Machine-learning estimates (not simulated directly)

* antimony(0001) (R-3m) on top of AgIn5Se8(001) (P-42m): ML-r²SCAN+rVV10 with HSE06 band edges (remark: this method failed a lab check) p-type Schottky barrier 1.3 eV
* Li1 Nb1 P4 Ti2 in P2/m: ML-DFT (r2SCAN) interband part of Im ε(ω) at a photon energy of 0.75 eV 24